## AlAsP (P content 68.75%)/AlAs heterojunction on a (001) In0.1875Ga0.8125P substrate
ML-HSE06 with spin–orbit coupling results
remark: this method failed a lab check
hole barrier from the first layer into the second: -0.4 eV

## InGaAs (In content 56.25%)/InAlP (In content 93.75%) heterojunction on a (001) GaAs substrate
ML-HSE06 with spin–orbit coupling results
remark: this method failed a lab check
hole barrier from the first layer into the second: 0.6 eV

## CdSSe (Se content 18.75%)/In0.4375Al0.3125Ga0.25As heterojunction on a (001) InP substrate
ML-HSE06 with spin–orbit coupling results
remark: this method failed a lab check
hole barrier from the first layer into the second: -1.1 eV

## Ge/Al0.5Ga0.5As0.4375Sb0.5625 heterojunction on a (001) GaSb substrate
ML-HSE06 with spin–orbit coupling results
remark: this method failed a lab check
hole barrier from the first layer into the second: 0.6 eV

## InAlAs (In content 68.75%)/AlSb heterojunction on a (001) InP substrate
ML-HSE06 with spin–orbit coupling results
remark: this method failed a lab check
hole barrier from the first layer into the second: -0.6 eV

## In0.6875Al0.3125As0.9375P0.0625/In0.75Al0.25P on InP(001)
ML-HSE06 with spin–orbit coupling results
remark: this method failed a lab check
hole barrier from the first layer into the second: 0.4 eV

## In0.125Ga0.875N/ZnO on In0.25Ga0.75N(0001)
ML-HSE06 with spin–orbit coupling results
remark: this method failed a lab check
hole barrier from the first layer into the second: 0.1 eV

## In0.375Ga0.625As0.625P0.375/Zn0.1875Mg0.8125S0.3125Se0.4375Te0.25 heterojunction on a (001) Zn0.3125Mg0.6875Se substrate
ML-HSE06 with spin–orbit coupling results
remark: this method failed a lab check
hole barrier from the first layer into the second: 1.0 eV

## GaAs0.9375P0.0625/Al0.6875Ga0.3125As on GaAs0.75P0.25(001)
ML-HSE06 with spin–orbit coupling results
remark: this method failed a lab check
hole barrier from the first layer into the second: 0.4 eV

## AlN/In0.1875Al0.8125N on Al0.5Ga0.5N(0001)
ML-HSE06 with spin–orbit coupling results
remark: this method failed a lab check
hole barrier from the first layer into the second: -0.4 eV

## Si/GaAsP (P content 43.75%) heterojunction on a (001) GaAs substrate
ML-HSE06 with spin–orbit coupling results
remark: this method failed a lab check
hole barrier from the first layer into the second: 0.0 eV

## GaAsSb (Sb content 68.75%)/GaP heterojunction on a (001) InP substrate
ML-HSE06 with spin–orbit coupling results
remark: this method failed a lab check
hole barrier from the first layer into the second: 0.6 eV

## In0.5625Ga0.4375As0.5Sb0.5/InP heterojunction on a (001) In0.3125Al0.6875As substrate
ML-HSE06 with spin–orbit coupling results
remark: this method failed a lab check
hole barrier from the first layer into the second: 1.1 eV

## InGaP (In content 31.25%)/MgSSe (Se content 50%) heterojunction on a (001) InP substrate
ML-HSE06 with spin–orbit coupling results
remark: this method failed a lab check
hole barrier from the first layer into the second: 1.7 eV

## InP/ZnTe heterojunction on a (001) CdS substrate
ML-HSE06 with spin–orbit coupling results
remark: this method failed a lab check
hole barrier from the first layer into the second: -0.6 eV

## In0.6875Ga0.3125As0.5P0.5/In0.0625Al0.9375As0.9375P0.0625 heterojunction on a (001) InP substrate
ML-HSE06 with spin–orbit coupling results
remark: this method failed a lab check
hole barrier from the first layer into the second: 0.2 eV